Estimates, from a fitted model

compound | ML-estimated high-frequency dielectric constant
PtBr4 is 5.8
Zn2Si is 15.8
CaCu3Si4O12 is 3.33
Na3AlCr2CdTe7 is 8.1
ZnGe0.4Sn0.6P2 (I-42d) is 9.8
InP0.94Sb0.06 is 9.9
NaGaS2 is 4.25
Nd3CoSbSe7 is 8.7
Al0.15In0.85N (P63mc) is 6.2
Sr5Mn3Al10O23 is 2.82
Ca9Ga2As8 is 8.6
Zr4P6S23 is 5.5
Nb6Cd3Se29SiPb9 is 10.0
RbFe(WO4)2 is 3.50
Sn0.95Zr0.05O2 is 4.01
ScTaO4 is 4.56